crystal	space group	system	method	remark	result
Al0.125Ga0.875As0.125P0.875/In0.0625Al0.25Ga0.6875As0.5P0.5 on GaP0.5625Sb0.4375(001)	-	-	ML-HSE06+SOC	this method failed a lab check	valence band offset ΔEv (positive if lower in In0.0625Al0.25Ga0.6875As0.5P0.5) 0.01 eV
TaV9Cu4Mo4	R-3m	-	ML-r²SCAN	-	formation enthalpy -0.02 eV per atom
KNiWS4	I-4	(100) surface	ML-r²SCAN	-	surface energy 0.14 J m-2
CrAsO4	Pnma	-	ML-r2SCAN+U	without LO-TO splitting	highest phonon wavenumber at q = 0 (without LO–TO splitting) 933 cm⁻¹
β-Al1.25Ga0.75O3/β-In0.25Ga1.75O3 on β-Al1.5In0.5O3(001)	-	-	an ML model of a dielectric-dependent hybrid+SOC	this method failed a lab check	conduction band offset ΔEc (positive if lower in β-Al1.25Ga0.75O3) -1.27 eV
amorphous Si48Sr36Al16 oxynitride with 37% N	-	-	ML-r²SCAN	a learned potential made the glass	energy of formation -2.40 eV per atom
Eu2MgMn6Ge7	P3m1	-	ML-r²SCAN	-	shear modulus G 45.9 GPa
Zr4ZnSn	P4/mcc	(332) surface	ML-r²SCAN	-	work function φ 3.86 eV
amorphous nickel-lanthanum (85 at.% Ni and 15 at.% La)	-	-	ML-r²SCAN	a learned potential made the glass	density ρ 8.39 g/cm³
LiMg2InTe4	I-42m	-	ML-r2SCAN+rVV10	-	predicted band gap Eg 2.28 eV
Imm2 Cu2GeTe3(121) on Pnma CsPbBr3(010)	-	-	ML-r2SCAN+rVV10	this method failed a lab check	work of separation 0.39 J m-2
ZrSi (001) on a HfSi (001) substrate	-	-	ML-r2SCAN+rVV10	this method failed a lab check	work of separation 2.79 J m-2